Machine-learning estimates

ML-r²SCAN predicts that Sc<sub>3</sub>Ni<sub>2</sub>IrGa<sub>3</sub> (space group P-62m, no. 189) has an interband ε2 (0.5 eV) of 72.

ML-r2SCAN+rVV10 predicts that the interface between Cr (110) and wurtzite-type BeO (10−10) (remark: this method failed a lab check) has a work of adhesion (at most twice the metal's surface energy) of 1.1 J/m².

ML-r²SCAN gives CaY<sub>2</sub>O<sub>4</sub> (space group C2, no. 5) a gap slope with pressure of 8 meV/GPa.

ML-r2SCAN+rVV10 shifted to the HSE06 gap predicts that Mo7Pd3W14Se48 (space group P-1) has a direct absorption at 589 nm of 17 per μm.

ML-r2SCAN+rVV10 shifted to the HSE06 gap predicts that Cs<sub>2</sub>NaPuI<sub>6</sub> (space group C2/m, no. 12) has a refractive index at long wavelengths of 1.8.

ML-r²SCAN gives Eu<sub>2</sub>Ru<sub>5</sub>Al<sub>4</sub> (space group Fmmm, no. 69) a spin polarisation of current of -21 %.

ML-r2SCAN+rVV10 gives SnIrTe (space group P2<sub>1</sub>3, no. 198) a formation energy with spin-orbit coupling of -0.2 eV/atom.

ML-r²SCAN gives Ni<sub>5</sub>W<sub>4</sub> (space group P-3m1, no. 164) a Debye temperature of 385 K.

ML-r²SCAN gives CeGaN<sub>2</sub> (space group P-1, no. 2) a distance to the next conduction band of its spin of 0.0 eV.

ML-r²SCAN predicts that SrZn2Co12Ge7As4 (space group P-1) has a vibrational free energy (600 K) of -130 meV/atom.

ML-r2SCAN+rVV10 predicts that ZnO (10-10) (P6<sub>3</sub>mc) deposited on Tb (10-10) (P6<sub>3</sub>/mmc) has a shortest distance across of 2.2 Å.

ML-r²SCAN gives Sr9In4Mo3N3 (space group Amm2) a states at Fermi level of 0.41 per eV per atom.

ML-r²SCAN gives YTi<sub>2</sub>B<sub>2</sub> (space group P4/nmm, no. 129) a density of 4.6 g/cm³.

ML-r²SCAN predicts that La2Cu3AuZn4 (space group P-4m2) has an interband ε2 (0.5 eV) of 114.

ML-r²SCAN predicts that LaNi<sub>12</sub>B<sub>6</sub> (space group R-3m, no. 166) has a size of the spin polarisation at Fermi level of 3 %.